Estimates for ideal, clean interfaces

compound & theory & remark & result \\
\hline
body-centered cubic Nb(110) on top of cubic RbBr(100) & estimated r2SCAN+rVV10 & this method failed a lab check: work of separation & work of separation (WoS) 0.4 J/m^2 \\
tetragonal Ni$_{2}$B(110) on top of tetragonal InPS$_{4}$(100) & estimated r2SCAN+rVV10 & this method failed a lab check: work of separation & work of separation (WoS) 2 J/m^2 \\
Zr(0001)–baddeleyite-structured HfO$_{2}$(111) interface & estimated r2SCAN+rVV10 & this method failed a lab check: a work of adhesion's change between two substrates & interfacial cleavage energy 2.1 J/m^2 \\
tetragonal CoPt(100) on top of tetragonal Sr$_{3}$Ti$_{2}$O$_{7}$(001) & estimated r2SCAN+rVV10 & this method failed a lab check: work of separation & work of separation (WoS) 1.8 J/m^2 \\
hexagonal CuS(0001) on top of hexagonal Na$_{3}$As(10-10) & estimated r2SCAN+rVV10 & this method failed a lab check: work of separation & work of separation (WoS) 0.9 J/m^2 \\
Fm-3m Fe3Al(100) on P21/c Ca3WO6(001) & estimated r2SCAN+rVV10 & this method failed a lab check: work of separation & work of separation (WoS) 2.1 J/m^2 \\
trigonal IrGe$_{4}$(0001) on top of cubic HfB$_{12}$(111) & estimated r2SCAN+rVV10 & - & work of separation (WoS) 2.8 J/m^2 \\
rhombohedral MoB$_{2}$(01-12) on top of hexagonal WC(10-11) & estimated r2SCAN+rVV10 & - & work of separation (WoS) 3.8 J/m^2 \\
face-centered cubic Pt(100) on top of tetragonal AgAlS$_{2}$(110) & estimated r2SCAN+rVV10 & this method failed a lab check: work of separation & work of separation (WoS) 2.1 J/m^2 \\
P4/nmm AgLaOS(001) on Pnma YCuS2(100) & estimated r2SCAN+rVV10 & - & work of separation (WoS) 1 J/m^2 \\
cubic ScAs(100) on top of β-Co(110) & estimated r2SCAN+rVV10 & - & work of separation (WoS) 2.3 J/m^2 \\
P4/mmm Sr2Nb5O9(001) on C2/c Ba2ZnO3(001) & estimated r2SCAN+rVV10 & this method failed a lab check: work of separation & work of separation (WoS) 1.4 J/m^2 \\
orthorhombic PtSi(100) on top of hexagonal SrCuAs(10-10) & estimated r2SCAN+rVV10 & this method failed a lab check: work of separation & work of separation (WoS) 1.7 J/m^2 \\
Im-3m Na(111) on I41md TaP(101) & estimated r2SCAN+rVV10 & - & work of separation (WoS) 1.7 J/m^2 \\
I4/mmm ZrH2(101) on P42/mnm IrO2(101) & estimated r2SCAN+rVV10 & - & work of separation (WoS) 4.2 J/m^2 \\
hexagonal Ta$_{2}$GaC(0001) on top of tetragonal CuGaSe$_{2}$(101) & estimated r2SCAN+rVV10 & this method failed a lab check: work of separation & work of separation (WoS) 2.8 J/m^2 \\
cubic CoSi(110) on top of cubic TmMg(110) & estimated r2SCAN+rVV10 & - & work of separation (WoS) 3.3 J/m^2 \\
tetragonal V$_{8}$N(100) on top of tetragonal AgLaOS(001) & estimated r2SCAN+rVV10 & this method failed a lab check: work of separation & work of separation (WoS) 2.8 J/m^2 \\
Pnma SrNbO3(100) on Fm-3m Ag(110) & estimated r2SCAN+rVV10 & - & work of separation (WoS) 1.6 J/m^2 \\
P41212 TeO2(110) on R-3m BaGeF6(10-10) & estimated r2SCAN+rVV10 & - & work of separation (WoS) 0.4 J/m^2 \\
face-centered cubic Ni(100) on top of face-centered cubic Rh(111) & estimated r2SCAN+rVV10 & - & work of separation (WoS) 4.6 J/m^2 \\
cubic CsCl(110) on top of orthorhombic FeSe$_{2}$(101) & estimated r2SCAN+rVV10 & - & work of separation (WoS) 0.3 J/m^2 \\
hexagonal Hf(0001) on top of tetragonal MnAl(001) & estimated r2SCAN+rVV10 & - & work of separation (WoS) 4.2 J/m^2 \\
L12 PaIr$_{3}$(100) on top of cubic LuS(100) & estimated r2SCAN+rVV10 & - & work of separation (WoS) 3.2 J/m^2 \\